Machine-learning estimates, not calculations

Compound  Method  Remark  Result
SrRuO3 (010) grown on Ni3Si (100)  ML-estimated r2SCAN+rVV10  -  separation work 3.52 J m-2
rhombohedral LaAlO3 (11-20) grown on SrO (100)  ML-estimated r2SCAN+rVV10  -  separation work 0.85 J m-2
BeO (10-10) grown on ZnGeN2 (100)  ML-estimated r2SCAN+rVV10  -  separation work 0.93 J m-2
rhombohedral Al2O3 (01-12) grown on SrCaSi (100)  ML-estimated r2SCAN+rVV10  -  separation work 1.05 J m-2
Cu2ZnSnSe4 (100) grown on SrHCl (001)  ML-estimated r2SCAN+rVV10  -  separation work 0.24 J m-2
Ce (001)/TaB (111) (CrB structure) stack  ML-estimated r2SCAN+rVV10  this method has passed no lab check, and failed one on pairs that react  ideal work of separation (W_sep) 3.45 J m-2
CuAu3 (111) grown on Hf3AlN (001)  ML-estimated r2SCAN+rVV10  -  separation work 3.35 J m-2
Cu3Au (100) grown on NbIr (100)  ML-estimated r2SCAN+rVV10  -  separation work 3.82 J m-2
SrMoO4 (001) grown on cubic ZnS (100)  ML-estimated r2SCAN+rVV10  -  separation work 0.85 J m-2
Al (111)/CaWO4 (001) (scheelite structure) stack  ML-estimated r2SCAN+rVV10  this method failed a lab check: a work of adhesion's change between two substrates  ideal work of separation (W_sep) 0.49 J m-2
hexagonal YSi2 (10-11) grown on InSb (110)  ML-estimated r2SCAN+rVV10  this method failed a lab check: work of separation  separation work 0.8 J m-2
Hf5Ge3 (10-10) grown on Pt3Si (10-1)  ML-estimated r2SCAN+rVV10  -  separation work 4.89 J m-2
TiRu (111) grown on LuIr2 (110)  ML-estimated r2SCAN+rVV10  -  separation work 4.97 J m-2
HoTl (110) grown on Bi2Te3 (0001)  ML-estimated r2SCAN+rVV10  this method failed a lab check: work of separation  separation work 1.12 J m-2
Mo2N (101) grown on MoN (11-20)  ML-estimated r2SCAN+rVV10  -  separation work 4.69 J m-2
Sm2O2S (0001) grown on ZnSiO3 (100)  ML-estimated r2SCAN+rVV10  -  separation work 1.22 J m-2
Pd20Te7 (11-20) grown on CaI2 (0001)  ML-estimated r2SCAN+rVV10  this method failed a lab check: work of separation  separation work 0.37 J m-2
Cmc21 Sr2Nb2O7(010) on Pnna BiTaO4(010)  ML-estimated r2SCAN+rVV10  -  separation work 0.71 J m-2
K (110)/Ru-terminated RuSi (111) (caesium chloride structure) stack  ML-estimated r2SCAN+rVV10  this method has passed no lab check, and failed one on pairs that react  ideal work of separation (W_sep) 1.16 J m-2
HfC (100) grown on Ti5Si3 (10-10)  ML-estimated r2SCAN+rVV10  -  separation work 3.11 J m-2
Bi2Te3 (0001) grown on Si (110)  ML-estimated r2SCAN+rVV10  -  separation work 0.77 J m-2
FeP2 (010) grown on CsICl2 (01-12)  ML-estimated r2SCAN+rVV10  -  separation work 0.46 J m-2
Immm V3B4(001) on Pm-3m Pd3Sn(110)  ML-estimated r2SCAN+rVV10  -  separation work 4.37 J m-2
Ba2NF (10-14) grown on Cu3TaS4 (100)  ML-estimated r2SCAN+rVV10  -  separation work 1.44 J m-2
VH2 (111) grown on CaPtO3 (110)  ML-estimated r2SCAN+rVV10  this method failed a lab check: work of separation  separation work 3.22 J m-2
I41/amd Sn(101) on P63/mmc ZrNi3(10-10)  ML-estimated r2SCAN+rVV10  -  separation work 3.07 J m-2
HfN (100) grown on TiB2 (10-11)  ML-estimated r2SCAN+rVV10  -  separation work 2.65 J m-2
R-3m Y2C(0001) on I4/mcm CoSn2(101)  ML-estimated r2SCAN+rVV10  -  separation work 2.48 J m-2
body-centered cubic W (100) grown on Pd4S (001)  ML-estimated r2SCAN+rVV10  -  separation work 5.49 J m-2
Sc(0001) on Ta-ended Ta2AlC(0001) (211 MAX structure)  ML-estimated r2SCAN+rVV10  this method has passed no lab check, and failed one on pairs that react  ideal work of separation (W_sep) 3.75 J m-2
LaCu2 (10-11) grown on LiBr (100)  ML-estimated r2SCAN+rVV10  this method failed a lab check: work of separation  separation work 0.44 J m-2
Ti2AlN (0001) grown on Y2BiO2 (103)  ML-estimated r2SCAN+rVV10  -  separation work 2.69 J m-2